Estimates from a network trained on simulations for materials that may not exist (not calculations)

[ML-r2SCAN meta-GGA] Hf3Ir2Zn in P4/mmm, (112) facet: work function = 4.00 eV